Estimates, from a fitted model

# ML-estimated energy gap [electron-volts]
Na2Cd(SnSe3)2 = 2.12
GaPt4Se8 = 0.76
Pt0.1Pd0.9Se2 = 0.55
AsSbTeSe2 = 0.60
CrScAgS4 = 1.38
WSeO = 1.40
Mn0.5Zn0.5SiN2 = 3.78
Ba5.9Mg0.1Cr2S10 = 1.31